| Crystal | Space group | Functional | Atomic volume [Å³/atom] |
|---|---|---|---|
| GaHfF7 | Pmna | ML-r2SCAN+rVV10 | 11.8 |
| Hf3VC3N | Pmmm | ML-r²SCAN | 11.5 |